Surrogate-model predictions

Q: What does ML-estimated r2SCAN meta-GGA give for migration of the boron interstitial in bixbyite yttrium(III) oxide (q=+3)?
A: The migration barrier is 2.04 eV.

Task: estimate the ML-HSE06 hybrid DFT result for a phosphorus–oxygen defect pair (P_N–O_N) in w-aluminium nitride (remark: shallow levels aren't counted).
Answer: (-/+) level relative to the valence band maximum 4.87 eV

Q: What does ML-estimated HSE06 hybrid DFT give for an indium–fluorine defect pair (In_Si–F_C) in 4H-carborundum (P63mc)?
A: The binding energy E_b (positive means attraction) for E_F at the CBM is 1.37 eV.

Q: What does surrogate HSE06 hybrid DFT give for a sodium–cadmium defect pair (Na_Hf–Cd_Hf) in monoclinic hafnium dioxide (P21/c)?
A: The binding energy E_b (positive means attraction) for neutral pair from neutral constituents is 0.93 eV.